amorphous Fe₇₇Co₁₄P₆Sc₃ | ML-r2SCAN meta-GGA (remark: a learned potential made the glass) | formation energy: 0.01 eV/atom
amorphous Ni₇₄Al₁₅P₁₁ | ML-r2SCAN meta-GGA (remark: a learned potential made the glass) | formation energy: -0.31 eV/atom
amorphous Al84Te16 oxynitride with 50% N | ML-r2SCAN+rVV10 (remark: a learned potential made the glass) | formation energy: -1.98 eV/atom
amorphous Se₅₈Sb₃₇As₅ | ML-r2SCAN+rVV10 (remark: a learned potential made the glass) | formation energy: -0.16 eV/atom